Estimates, from a fitted model

# ML-estimated elastic constant C12 [GPa]; ML-estimated hardness H [HV]; ML-estimated formation energy [eV/atom]
FeSb2O8, 57 861 -1.35
Cd0.9Ta0.1, 53 190 0.05
FeCd2CsCl8, 15 113 -1.44
F2 [P63/mmc], 3.6 54 -0.22
TaTm, 67 185 0.02
Rb3I4Br, 5.4 28.4 -1.43
YAg1.92Li0.08Si2, 60 408 -0.42
Hg2MgRb5F11, 29 153 -2.68
Ga0.59Bi0.41, 29 173 -0.05
Sc2SiF2, 60 754 -2.70
Ta0.23Se0.77, 21 241 -0.70
Mo2GdGe2C, 100 536 -0.45
SnZr2, 90 682 -0.66
Ba5LiErP3F5, 33 443 -2.78
FePF6, 9 251 -2.57